# Machine-learning estimates (not calculations)

ML-r2SCAN gives IrRuTi3 (I4mm) a formation energy of -0.8 eV per atom.
ML-r2SCAN gives Au12Ca10Fe6NdP6 (Pm) a formation energy of -0.8 eV per atom.
ML-r2SCAN+U+rVV10 gives NiW2O7 (Pc) a formation energy of -2.0 eV per atom.
ML-PBEsol gives AlCo2Pr2 (Immm) a formation energy of -0.2 eV per atom.
ML-r2SCAN predicts that BaGe2Ni2 (Pnma) has a formation energy of -0.5 eV per atom.
ML-HSE06 gives Ga3AlP4 (Cm) a formation energy of -0.6 eV per atom.
ML-r2SCAN predicts that Ni2ThZn9 (I41/amd) has a formation energy of -0.3 eV per atom.
ML-r2SCAN gives CaF8Sc2 (C2/c) a formation energy of -3.9 eV per atom.
ML-r2SCAN predicts that BeIr8Ti23 (C2/m) has a formation energy of -0.6 eV per atom.
ML-r2SCAN gives Mo2N8Si2Ta3 (Imm2) a formation energy of -1.0 eV per atom.
ML-PBEsol gives AlH6NaRu (F-43m) a formation energy of -0.2 eV per atom.
ML-r2SCAN predicts that RhVMo2 (P4/mmm) has a formation energy of -0.1 eV per atom.